Machine-learning estimates for real and hypothetical materials (not calculations)

ML-r2SCAN shifted to the HSE06 gap gives CuAuIn2S4 [No. 42] a refractive index nc at 589 nm of 2.9.
ML-r2SCAN+rVV10 gives Al2Cl4 [No. 61] a valence-band separation Ev1 − Ev2 of 0.00 eV.
ML-r2SCAN+rVV10 shifted to the HSE06 gap gives Te36H26Se4 [No. 2] a theoretical maximum power conversion efficiency of a 0.5 μm thick solar cell from direct absorption of 19 %.
ML-r2SCAN+U and HSE06 gives Mg2Mo3O8 [No. 143] a longitudinal d_max of 3 pC/N.
ML-r2SCAN+rVV10 with HSE06 band edges predicts that TaS2(0001) on In4Sn3O12(01-1) (remark: this method failed a lab check) has a Schottky barrier Φp of 2.0 eV.
ML-r2SCAN predicts that Ca2Cu3TiAl4 [No. 166] has a ν of 0.26.
ML-r2SCAN predicts that the LiCoSe2 (0001) surface [No. 166] has a predicted Eg(surface) of 0.6 eV.
ML-r2SCAN predicts that YZr2Pt3 [No. 123] has an imaginary permittivity ε″ at 633 nm of 11.